Values estimated by a neural network (not first-principles results)

At the ML-r²SCAN with HSE06 band edges level, an O self-interstitial in MgB4O7 (magnesium tetraborate) (Iba2, #45) (in the growth regime where the defect forms most readily) (remark: further charges may be stable) shows a formation energy with Fermi level in mid gap of 3.08 eV.
At the ML-r²SCAN+rVV10 with HSE06 band edges level, O replacing Te in BaCa5Te6 (C2/m, #12) (in the growth regime where the defect forms most readily) (remark: further charges may be stable) shows a formation energy with Fermi level in mid gap of 1.84 eV.